ML-r2SCAN with HSE06's shift gives melt-quenched amorphous 85.7SiO2–14.3Bi2O3 (mol%) (remark: a learned potential made the glass; this method failed a lab check) an estimated E_Tauc of 4.70 eV.
ML-r2SCAN with HSE06's shift gives melt-quenched amorphous 85.1SiO2–8Na2O–6.9Al2O3 (mol%) (remark: a learned potential made the glass; this method failed a lab check) an estimated E_Tauc of 6.85 eV.
ML-r2SCAN with HSE06's shift gives melt-quenched amorphous 53ZrO2–10.5B2O3–19.9TiO2–16.6MgO (mol%) (remark: a learned potential made the glass; this method failed a lab check) an estimated E_Tauc of 4.45 eV.
ML-r2SCAN with HSE06's shift gives amorphous Ge25Ag3Ga72 (remark: a learned potential made the glass; this method failed a lab check) an estimated E_Tauc of 0.77 eV.
ML-r2SCAN with HSE06's shift predicts that melt-quenched amorphous Si0.72B0.28O0.873N0.658 (remark: a learned potential made the glass; this method failed a lab check) has an estimated E_Tauc of 5.20 eV.
ML-r2SCAN with HSE06's shift predicts that melt-quenched amorphous 71Al2O3–29Ga2O3 (mol%) (remark: a learned potential made the glass; this method failed a lab check) has an estimated E_Tauc of 4.47 eV.
ML-r2SCAN with HSE06's shift predicts that melt-quenched amorphous 61.1MgO–22.9Li2O–16B2O3 (mol%) (remark: a learned potential made the glass; this method failed a lab check) has an estimated E_Tauc of 5.29 eV.
ML-r2SCAN with HSE06's shift predicts that melt-quenched amorphous Zn31Se30Te39 (remark: a learned potential made the glass; this method failed a lab check) has an estimated E_Tauc of 1.03 eV.
ML-r2SCAN with HSE06's shift gives amorphous Si45B31P18Mg6 oxide (remark: a learned potential made the glass; this method failed a lab check) an estimated E_Tauc of 7.69 eV.
ML-r2SCAN with HSE06's shift gives melt-quenched amorphous Ti26Ba44Se30 (remark: a learned potential made the glass; this method failed a lab check) an estimated E_Tauc of 2.21 eV.
ML-r2SCAN with HSE06's shift gives amorphous La30Ta30Ti27Ge13 oxide (remark: a learned potential made the glass; this method failed a lab check) an estimated E_Tauc of 4.53 eV.
ML-r2SCAN with HSE06's shift gives amorphous Ni48Hf28Y24 oxide (remark: a learned potential made the glass; this method failed a lab check) an estimated E_Tauc of 4.53 eV.